compound  symmetry  functional  result
YCu<sub>2</sub>ScO<sub>4</sub>  P-3m1  ML-DFT (r2SCAN)  amorphous limit of the lattice thermal conductivity 1.15 W/(m K)
K3LiCo2Ag4F12  Pnma  ML-r2SCAN shifted to the HSE06 gap  V<sub>d</sub> 39.4
RhNaF₆  P312  ML-DFT (r2SCAN)  Poisson's ratio (μ) 0.285
MgMn<sub>4</sub>Si<sub>6</sub>WO<sub>24</sub>  P4<sub>2</sub>/mnm  ML-DFT (r2SCAN)  energy by which FM order is favored over the best competing order -13 meV per magnetic atom